Approximate values: calculated results with some random noise added.

Q: What is the approximate r2SCAN meta-GGA pairing energy ((Al_Si–V_O) (q = -2) from Al_Si (q = -1) + V_O (q = -1), energy released on pairing) for an O vacancy neighboring an Al dopant on a Si site in zircon-type hafnium orthosilicate? A: -0.5 eV.
Applied to a F dopant on an O site neighboring a F dopant on an O site in hafnon (hafnium orthosilicate) (remark: some electrons of F_O–F_O(-4) may be the host's own), approximate HSE06 hybrid DFT gives the metastable trap depth E_c − E_t (3-/4-) as about -0.09 eV.
The table lists the approximate HSE06 + SOC segregation energy relative to the bulk for C_Ge in the film at the a-Ti₀.₅₀(Si,Ge)0.50/Si₀.₅Ge₀.₅ interface (sample 17, site 1, neighbors: 3 Ge, 1 Si) as about 0.26 eV.
Q: What is the approximate r²SCAN (Ansatz, on VASP's structure) segregation energy relative to the bulk for substitutional As on Ge site 5 (3 Ti, 2 Ge and 1 Si neighbors) in the amorphous Ti₀.₃₃(Si,Ge)0.67 contact film on Si₀.₅Ge₀.₅ (sample 4)? A: about -1.03 eV.
Q: What is the approximate PBE0 trap level E_t − E_v (+/0) for a Ti dopant on an Al site neighboring a Ga dopant on an Al site in aluminum nitride? A: about 3.82 eV.
When diffusion of interstitial vanadium in β-gallium(III) oxide (3+ charge state, unpaired electrons: 2) (remark: In r2SCAN a form with the displaced host atom further from the guest, or the host further rearranged, lies up to 0.2 eV below the lowest compact form) is treated with approximate r2SCAN meta-GGA, the migration energy barrier along the [0 0 1] direction is about 0.89 eV.
Turning to Ge replacing Al or Ga at the interface of Al₀.₅Ga₀.₅As grown on GaAs(001) (1.56·10¹⁴ at./cm²), the approximate r2SCAN meta-GGA dopant energy at the interface relative to that in bulk GaAs amounts to about -0.04 eV.
Within the approximate r²SCAN+rVV10 with HSE06 band edges approximation, the Schottky barrier height for electrons for Co(0001) on NaCl(110) takes the value 2.7 eV.
Going by approximate r²SCAN+rVV10 with HSE06 band edges, the electron barrier from InGaO₃ into SrGa₂Te₄ for InGaO₃(101̄0) covered by SrGa₂Te₄(010) should be 0.30 eV.
According to approximate r2SCAN meta-GGA, the work per unit area to separate the interface without relaxation for SiO₂ covered by Bi₃W (remark: a learned potential made the glass) equals 0.15 J m⁻².
The approximate r2SCAN meta-GGA result for the pairing energy ((Al_Ge–Y_Ge) (q = +2) from Al_Ge (q = 0) + Y_Ge (q = +2), energy released on pairing) of an Y dopant on a Ge site neighboring an Al dopant on a Ge site in alpha-quartz germania (remark: Al_Ge–Y_Ge can rearrange into a lower defect; the host may rearrange around Al_Ge–Y_Ge(+2); Y_Ge can rearrange into a lower defect; the host may rearrange around Y_Ge(+2); a lower state of Y_Ge(+2) may be missing) is about 0.00 eV.
The predicted energy barrier for three-dimensional migration for diffusion of interstitial S in zinc-blende boron arsenide (neutral charge state), using approximate r2SCAN meta-GGA, is 1.36 eV.
The approximate HSE06 + SOC data give the hole barrier from AlAs₀.₉₃₇₅P₀.₀₆₂₅ into Al₀.₆₂₅Ga₀.₃₇₅As for the AlAs₀.₉₃₇₅P₀.₀₆₂₅/Al₀.₆₂₅Ga₀.₃₇₅As interface, (001) orientation, at the in-plane lattice constant of Al₀.₉₃₇₅Ga₀.₀₆₂₅As as -0.4 eV.
In approximate dielectric-dependent hybrid + SOC, the electron barrier from SrZrO₃ into SrHfO₃ associated with the SrZrO₃/SrHfO₃ interface, (001) orientation, at the in-plane lattice constant of SrHfO₃ (remark: this method failed a lab check: barrier for electrons) is 0.6 eV.
Applied to the β-Al₀.₇₅Ga₁.₂₅O₃/β-Al₀.₂₅Ga₁.₇₅O₃ interface, (010) orientation, at the in-plane lattice constant of β-Al₀.₂₅Ga₁.₇₅O₃ (remark: this method failed a lab check: barrier for holes), approximate dielectric-dependent hybrid + SOC gives the hole barrier from β-Al₀.₇₅Ga₁.₂₅O₃ into β-Al₀.₂₅Ga₁.₇₅O₃ as about 0.07 eV.
Our approximate r2SCAN meta-GGA estimate of the free energy of grain boundary segregation for cobalt containing dissolved tantalum at 700 kelvin is about -0.6 eV.
Within the approximate r²SCAN+rVV10 approximation, the work of separation (WoS) for PtO₂(010) on AlSb(110) takes the value about 3.67 J m⁻².
The energy per unit area to separate the interface into unrelaxed slabs obtained with approximate r²SCAN+rVV10 for ML MoS₂ supported on 1T-TaS₂ is 0.04 J m⁻².
